Properties predicted by machine learning

Al$_2$Ca$_3$Ga$_9$ (No. 71) by ML-DFT (r2SCAN) => shear modulus G 33.7 GPa
I4$_1$/amd MoB(001)/Cmcm HfSi$_2$(010) junction by ML-r2SCAN+rVV10 (remark: this method failed a lab check) => ideal work of separation 4.10 J m⁻²
Sr3As2S8 (R-3c), (01-12) surface, from the bulk band edges by ML-hybrid DFT (HSE06) => ionization potential (IP) 6.12 eV
Gd$_4$O$_{17}$Sr$_8$ (No. 8) by ML-DFT (r2SCAN) => average electron effective mass 2.27 m_0
Ag$_4$Al$_3$ (No. 12) by ML-DFT (r2SCAN) => predicted band gap 0.00 eV
Ni2TiO4 (P4322), (110) surface by ML-r2SCAN+rVV10 => ionization potential (IP) 5.28 eV
R$\bar{3}$c Al$_2$O$_3$(01$\bar{1}$2)/Cmc2$_1$ Zn$_2$PN$_3$(100) heterostructure by ML-r2SCAN+rVV10 with HSE06 band edges => VBO (film − the substrate) -1.53 eV
amorphous Ge34Sb5Te34Se27 by ML-r2SCAN with HSE06's shift (remark: a learned potential made the glass; this method failed a lab check) => predicted Tauc gap energy E$_T$ 0.73 eV